Neural-network predictions for possibly hypothetical materials (not simulated directly).

With ML-r2SCAN+U, we obtain for MnCaGeO4 in P21/c (remark: without LO-TO splitting) a highest Γ-point phonon frequency of 793 cm^-1.
Calculations on a bilayer of CaMgP2Se6 with ML-r2SCAN+rVV10 (remark: this method failed a lab check) yield a work of adhesion (W_ad) of 0.222 J m⁻².
Calculations on the interface of In0.5625Al0.1875Ga0.25As0.9375P0.0625 with In0.375Ga0.625As0.875P0.125, (001) orientation, at the in-plane lattice constant of In0.0625Ga0.9375Sb with ML-HSE06+SOC (remark: this method failed a lab check) yield a valence-band edge of In0.5625Al0.1875Ga0.25As0.9375P0.0625 above that of In0.375Ga0.625As0.875P0.125 of -0.17 eV.
With ML-r2SCAN meta-GGA, we obtain for LiKTe in P4/nmm an electronic part of the relative permittivity (ε_el) of 4.13.
With an ML model of the study of a defect (r2SCAN, against HSE06's band edges), we obtain for interstitial La in NaBa2ReO6 in I4/m (remark: further charges may be stable) a mid-gap defect formation energy in the most favourable chemical-potential limit of 1.34 eV.
With ML-r2SCAN meta-GGA, we obtain for Os in contact with Cd2SeTe(110) an interface energy per unit area of 2.05 J m⁻².
Calculations on Ta3CaO6 in P63/mcm with ML-r2SCANh (remark: without LO-TO splitting) yield a highest Γ-point phonon frequency of 695 cm^-1.
Calculations on an UPa2K3N6(112) slab in C2/m (from the bulk band edges) with ML-r2SCAN meta-GGA yield an ionization potential of 2.53 eV.
Calculations on NiSc5O8 in P21/m with ML-r2SCAN meta-GGA yield a shear modulus μ of 68 GPa.
Calculations on the interface between Cr(110) and ZrN(001) (rock salt structure) with ML-r2SCAN+rVV10 (remark: this method failed a lab check) yield a separation work of 2.76 J m⁻².
Calculations on an amorphous SiO2/HfO2 gate stack with 75% Ti–25% Sr oxide dipole layer with ML-r2SCAN meta-GGA (remark: a learned potential made the glass; this method failed a lab check; the HfO2 is largely crystalline) yield a threshold voltage shift ΔV_th of -0.395 V.
Calculations on the (201) surface of Sc3Ge2 in Cmme with ML-r2SCAN meta-GGA yield a work function of 3.78 eV.
Calculations on the neutral V(N) defect in Mg3LaN3 in Pnna (N-rich conditions) with ML-r2SCAN meta-GGA yield an E_form of 3.44 eV.
With ML-HSE06 hybrid DFT, we obtain for Cd3Mg2OS4 in P1 an estimated band gap E_g of 2.60 eV.
Calculations on P4/mmm FePt(100) on Cmcm Hf3AlN(010) with ML-r2SCAN+rVV10 (remark: this method failed a lab check) yield an ideal work of separation (W_sep) of 5.57 J m⁻².
With ML-HSE06+SOC, we obtain for Zn0.6875Mg0.3125Se/Si0.78125Ge0.125Sn0.09375 on Ge(110) (remark: this method failed a lab check) a valence-band edge of Zn0.6875Mg0.3125Se above that of Si0.78125Ge0.125Sn0.09375 of -1.40 eV.
With ML-r2SCAN+rVV10 with HSE06 band edges, we obtain for 1L-SnSe contacted by Ir(111) (remark: this method failed a lab check) a Schottky barrier to the conduction band of 0.77 eV.
Calculations on non-crystalline Al0.69Zr0.31O1.655 with ML-r2SCAN with HSE06's shift (remark: a learned potential made the glass; this method failed a lab check) yield an estimated optical band gap (Tauc) of 5.51 eV.
Calculations on Fm-3m SrF2(111) on C2/m In2Si2O7(010) with ML-r2SCAN+rVV10 with HSE06 band edges yield a valence-band edge of SrF2 above that of In2Si2O7 of -2.16 eV.
With ML-r2SCAN meta-GGA, we obtain for Zn6PdRhBa2 in Fm-3m a ΔE_f of -0.38 eV/atom.
Calculations on the interface of Ga0.875In0.125P with Al0.75In0.25P, (001) orientation, at the in-plane lattice constant of GaP with ML-HSE06+SOC (remark: this method failed a lab check) yield a conduction-band edge of In0.25Al0.75P above that of In0.125Ga0.875P of -0.46 eV.
With ML-r2SCAN+rVV10, we obtain for non-crystalline Zr0.59Ta0.18Sc0.15Mg0.08O1.935 (remark: a learned potential made the glass) a ΔE_f of -3.52 eV/atom.
With ML-r2SCAN meta-GGA, we obtain for GaAlSc4Ce4Se6 in P21/m a ΔE_f of -1.64 eV/atom.
Calculations on the interface between Al(111) and YAlO3(100) (orthorhombic perovskite structure) with ML-r2SCAN+rVV10 with HSE06 band edges yield a Schottky barrier to the conduction band of 2.67 eV.
Calculations on the interface of Ge0.21875Si0.78125 with GaAs, (001) orientation, at the in-plane lattice constant of GaAs with ML-HSE06+SOC (remark: this method failed a lab check) yield a valence-band edge of Si0.78125Ge0.21875 above that of GaAs of 0.04 eV.
Calculations on non-crystalline Nb0.54Zr0.28Ge0.18O2.27 with ML-r2SCAN meta-GGA (remark: a learned potential made the glass) yield a static dielectric constant of 18.5.
With ML-r2SCAN+rVV10 with HSE06 band edges, we obtain for tetragonal ZnGa2Se4(100) contacted by cubic ZrMo2(111) (remark: this method failed a lab check) a Schottky barrier to the conduction band of 1.05 eV.
Calculations on a SnZn4La8Ge3Se15S5(110) slab in Cmc21 with ML-r2SCAN meta-GGA yield a surface energy of 0.52 J m⁻².
Calculations on the (210) surface of MnNiSi in Pnma with ML-r2SCAN meta-GGA yield a work function of 4.77 eV.
Calculations on WSrBa2N4 in Fddd with ML-r2SCAN meta-GGA yield an electronic part of the relative permittivity (ε_el) of 5.46.
With ML-HSE06 on a learned potential's paths, we obtain for diffusion of interstitial Sr in Sr2Ta6O21Te2 in P21/m (ion charge: 2, path: the easiest) a migration barrier E_m of 3.85 eV.
With ML-r2SCAN+rVV10, we obtain for amorphous C oxynitride with 38% N (remark: a learned potential made the glass) a ΔE_f of -1.13 eV/atom.